Approximate values: calculated results with some random noise added.

When a tin–gallium defect pair (Sn_Zn–Ga_Zn) in zinc monoxide is treated with approximate PBE0, the (3+/+) defect level above the top of the valence band is about 2.22 eV.
Evaluating the (2-/3-) defect level above the top of the valence band for a hafnium–boron defect pair (Hf_Si–B_Si) in beta-trisilicon tetranitride (remark: some electrons of B_Si–Hf_Si(-2) may be the host's own; some electrons of B_Si–Hf_Si(-3) may be the host's own) with approximate DFT-HSE06 gives 5.70 eV.
In this work, the (0/2-) defect level above the top of the valence band for a potassium–aluminum defect pair (K_i–Al_Si) in quartz (silicon(IV) oxide) (P3221) (remark: the host may rearrange around Al_Si–K_i(-2); some electrons of Al_Si–K_i(-2) may be the host's own) at the approximate DFT-r2SCAN level is 6.35 eV.
The entry for Be on B's site next to interstitial H in h-BN (P63/mmc) records the approximate PBE0 (0/2-) defect level above the top of the valence band as about 4.51 eV.
The entry for Sn on In's site next to interstitial O in bixbyite In2O3 (Ia-3) records the approximate DFT-r2SCAN (2+/+) defect level above the top of the valence band as -0.28 eV.
If approximate DFT-HSE06 is used for In on Ga's site next to N on O's site in beta-Ga2O3 (C2/m), the resulting (+/0) defect level above the top of the valence band is 1.78 eV.
When a fluorine–tungsten defect pair (F_i–W_In) in indium gallium zinc oxide (P2/m, ordered alloy) is treated with approximate PBE0, the (2+/+) defect level above the top of the valence band is about 2.73 eV.
Evaluating the (5+/3+) defect level above the top of the valence band for a fluorine–carbon defect pair (F_O–C_O) in ordered Hf0.5Zr0.5O2 (Pc, ordered alloy) (remark: the host may rearrange around C_O–F_O(+5)) with approximate DFT-r2SCAN gives 2.09 eV.
For reference, the approximate PBE0 (3+/+) defect level above the top of the valence band for a carbon–aluminum defect pair (C_O–Al_Si) in quartz (silicon(IV) oxide) (P3221) (remark: Al_Si–C_O(+3) may not be converged) is about 2.19 eV.
The approximate PBE0 prediction for the (+/0) defect level above the top of the valence band of an oxygen divacancy (V_O–V_O) in wurtzite beryllium monoxide is about 4.52 eV.
The approximate PBE0 data give the (2-/4-) defect level above the top of the valence band for Ge on Al's site next to interstitial N in wurtzite AlN (P63mc) (remark: the host may rearrange around Ge_Al–N_i(-4); Ge_Al–N_i(-4) may not be converged) as about 5.68 eV.
Evaluating the (+/0) defect level above the top of the valence band for a tellurium–platinum defect pair (Te_Si–Pt_Si) in elemental silicon with approximate DFT-r2SCAN gives 0.38 eV.
Entry for a hydrogen–gold defect pair (H_i–Au_Si) in elemental silicon (remark: at or just beyond a band edge in HSE06): approximate DFT-r2SCAN (2+/+) defect level above the top of the valence band = 0.0 eV.
